Approximate values from a learned model (not first-principles results).

Crystal	Space group	Method	Interband contribution to ε2 at 2 eV
RhSe5	Cmmm, no. 65	ML-r²SCAN+rVV10	21.1
Mg3NbPt4	P4/mmm, no. 123	ML-r²SCAN	18.5
BaPd2Zn2	I4/mmm, no. 139	ML-r²SCAN	12.7
LiGa13	Fm-3c, no. 226	ML-r²SCAN	35.8
Mg5Cu	P-62m	ML-r²SCAN	17.4
ScTiC	Pmmn, no. 59	ML-r²SCAN	11.8
Zr5GeAl6	C2/m	ML-r²SCAN	19.4
Sc6GeTe3Ga2	C2/m, no. 12	ML-r²SCAN	12.2
Cr4GaAl	Pmmm, no. 47	ML-r²SCAN	22.7
Y3GaS2	Immm	ML-r²SCAN	10.9
ScGe2Zn	I4/mmm, no. 139	ML-r²SCAN	22.9
Hf6Co5Cu	Immm	ML-r²SCAN	14.6
YAg4Sn12	Im-3, no. 204	ML-r²SCAN	29.2
Ba7Ge3N2	Cmmm, no. 65	ML-r²SCAN	13.1
FePd2Zr	P4/mmm	ML-r²SCAN	28.4
Ca2Ir15Ga2	R-3m, no. 166	ML-r²SCAN	31.1